Surrogate-model predictions

We ran estimated r²SCAN+rVV10 on I4/mmm ZrAl3(001) on F-43m ZnS(110) (remark: this method failed a lab check: work of separation) and found that its work of separation is 1.1 J/m2.

When B1 MgO(100) covered by cubic ZrIr₃(100) is calculated with estimated r²SCAN+rVV10 (remark: this method failed a lab check: work of separation), the work of separation is 1.1 J/m2.

When Fm-3m VN(100) on Im-3m Cs(111) is calculated with estimated r²SCAN+rVV10, the work of separation is 0.45 J/m2.

When cubic LuPd(100) covered by tetragonal YSi₂(103) is calculated with estimated r²SCAN+rVV10, the work of separation is 2.73 J/m2.

When an Ag(001)/MgTiO₃(10−14) (ilmenite structure) stack is calculated with estimated r²SCAN+rVV10 (remark: this method failed a lab check: a work of adhesion's change between two substrates), the work of separation is 0.73 J/m2.

We ran estimated r²SCAN+rVV10 on rhombohedral KNdTe₂(10-14) covered by cubic HfC(100) (remark: this method failed a lab check: work of separation) and found that its work of separation is 0.68 J/m2.

When I4/mmm SrGa4(101) on P63/mmc InGaO3(0001) is calculated with estimated r²SCAN+rVV10 (remark: this method failed a lab check: work of separation), the work of separation is 2.05 J/m2.

We ran estimated r²SCAN+rVV10 on Fm-3m TaC(100) on I4/mcm Hf2Si(101) and found that its work of separation is 3.17 J/m2.

When 3C-Ag(110) covered by tetragonal MnIr(110) is calculated with estimated r²SCAN+rVV10, the work of separation is 2.9 J/m2.

When cubic YIr₂(100) covered by tetragonal CoPt(100) is calculated with estimated r²SCAN+rVV10, the work of separation is 4.23 J/m2.

When rutile-type IrO₂(100) covered by cubic CoSi₂(111) is calculated with estimated r²SCAN+rVV10, the work of separation is 3.7 J/m2.

We ran estimated r²SCAN+rVV10 on orthorhombic SnS(100) covered by orthorhombic Ag₃PS₄(100) and found that its work of separation is 0.39 J/m2.

We ran estimated r²SCAN+rVV10 on chalcopyrite-type CuPN₂(100) covered by orthorhombic Ni₂Si(101) (remark: this method failed a lab check: work of separation) and found that its work of separation is 2.99 J/m2.

When tetragonal InGaAs₂(100) [zincblende (110)] covered by tetragonal TiAlN₂(110) [rock salt (100)] is calculated with estimated r²SCAN+rVV10 (remark: this method failed a lab check: work of separation), the work of separation is 0.86 J/m2.

We ran estimated r²SCAN+rVV10 on cubic Li₂AgSb(110) covered by zircon-type HfSiO₄(100) and found that its work of separation is 0.84 J/m2.

We ran estimated r²SCAN+rVV10 on monoclinic MoTe₂(001) covered by cubic NbC(100) and found that its work of separation is 0.83 J/m2.